Task: estimate the ML-r2SCAN result for RuBi2 [Pmmn] (remark: without LO-TO splitting).
Answer: highest zone-center phonon 198 cm-1

Task: estimate the ML-r2SCAN result for Gd(OH)S [Pnma] (remark: without LO-TO splitting).
Answer: highest zone-center phonon 3345 cm-1

Task: estimate the ML-r2SCAN result for Li<sub>2</sub>ZnSnSeS<sub>3</sub> [P1] (remark: without LO-TO splitting).
Answer: highest zone-center phonon 389 cm-1

Task: estimate the ML-r2SCAN+rVV10 result for Rb<sub>3</sub>Cd<sub>2</sub>F<sub>7</sub> [I4/mmm] (remark: without LO-TO splitting).
Answer: highest zone-center phonon 441 cm-1